MgP2Rb2Zn (Ibam, orthorhombic) by ML-r²SCAN+rVV10 shifted to the HSE06 gap → lowest photon energy with direct absorption coefficient α_dir ≥ 1 μm⁻¹ 2.38 eV